Estimated by a model fitted to DFT

Compound	Space group	Case	Theory	Result
In0.5Ga0.5As, with In and Ga in alternate (001) planes (the real alloy is mostly random)	-	nearest-neighbor pair of B on the In site and As at a Ga site	ML-estimated HSE06	binding energy when E_F lies at mid-gap 0.12 eV
polar orthorhombic HfO2	Pca21	Hf_i-O_i pair	estimated HSE06	complex binding energy for total charge +2 2.23 eV
β-Ga2O3	-	one Se atom in place of a host O atom and substitutional C on the O site on neighbouring sites	ML-predicted HSE06	defect-pair binding energy for C_O(-2) + Se_O(0) → C_O–Se_O(-2) 0.27 eV
beta-Si3N4	-	nearest-neighbor pair of a sodium atom at an interstitial site and a niobium atom occupying a silicon site	ML-HSE06	energy gain upon Nb_Si(0) + Na_i(+1) → Nb_Si–Na_i(+1) 0.37 eV
zinc-blende InP	-	As at a site normally held by In with the Co interstitial as its nearest neighbour	surrogate HSE06	binding energy (positive if they attract) (As_In(0) + Co_i(+1) → As_In–Co_i(+1)) 0.55 eV
alpha-Al2O3	R-3c	Re_Al-Si_O complex	ML-predicted HSE06	complex binding energy, Re_Al(+1) + Si_O(-1) → Re_Al–Si_O(0) 2.69 eV
m-ZrO2	-	single Sr atom replacing Zr and one Zn atom in place of a host Zr atom on neighbouring sites	ML-estimated HSE06	binding energy when E_F lies at mid-gap -0.39 eV
anatase TiO2	-	substitutional C on the O site immediately neighbouring the Ga_Ti substitutional defect	ML-estimated HSE06	neutral complex dissociation energy 3.31 eV
quartz-type GeO2	-	Ca-on-Ge substitution and the I_O substitutional defect on neighbouring sites	ML-predicted HSE06	binding energy evaluated at the conduction band's bottom 1.96 eV
wurtzite AlN	-	nearest-neighbor pair of interstitial O and C replacing a N atom	ML-HSE06	energy lowering upon pairing, C_N(-1) + O_i(-2) → C_N–O_i(-3) -0.9 eV
α-quartz SiO2	-	Mg_Si-Na_i pair	ML-HSE06	neutral binding energy 6.93 eV
silicon	-	interstitial Cr next to interstitial Fe	ML-HSE06	binding energy (positive if they attract) (Cr_i(0) + Fe_i(0) → Cr_i–Fe_i(0)) 0.56 eV
zinc-blende GaAs	F-43m	Br_As-Ca_Ga complex	estimated HSE06	reaction energy gain for Br_As(+2) + Ca_Ga(-1) → Br_As–Ca_Ga(+1) 1.07 eV
zinc-blende SiGe	F-43m	phosphorus at a germanium site next to selenium on the germanium site, an ordered alloy	ML-estimated HSE06	binding energy, neutral complex from neutral partners 0.37 eV
bulk 2H-WS2	-	Al on W's site next to interstitial S	ML-estimated HSE06	binding energy of the complex formed via Al_W(-1) + S_i(0) + h⁺ → Al_W–S_i(0) 0.8 eV
cuprite Cu2O	-	1NN complex of one Mn atom in place of a host Cu atom with the O monovacancy	ML-predicted HSE06	binding energy of the neutral pair 0.17 eV
wurtzite GaN	P63mc	La on Ga's site next to Mn on Ga's site	ML-predicted HSE06	fixed-charge binding energy (q = +2) 0.36 eV
4H-SiC	-	substitutional Ti on the C site and a single Sr atom replacing Si side by side	ML-HSE06	binding energy (positive if they attract) (Sr_Si(-2) + Ti_C(0) → Sr_Si–Ti_C(-2)) 0.65 eV
zincite (ZnO)	-	Ca_Zn-Ta_Zn pair	ML-predicted HSE06	binding energy (positive if they attract) (between neutral defects) 0.1 eV
diamond-cubic germanium	-	pair made of a vanadium interstitial and a cobalt interstitial	ML-predicted HSE06	E$_{bind}$ for E$_{F}$ at the CBM (energy released on pairing) 0.61 eV
2H-MoS2	-	S vacancy next to a Li atom at an interstitial site	ML-HSE06	binding energy (attraction positive) for v_S(-1) + Li_i(+1) → v_S–Li_i(0) 0.75 eV
diamond	-	B_C-H_i complex	ML-estimated HSE06	neutral binding energy 3.61 eV
cassiterite (SnO2)	-	Fe_Sn-Ga_Sn complex	estimated HSE06	charge-neutral pair binding energy 0.89 eV
cubic BN	-	Cl on N's site next to Sc on B's site	estimated HSE06	binding energy (positive if they attract) (between neutral defects) 0.82 eV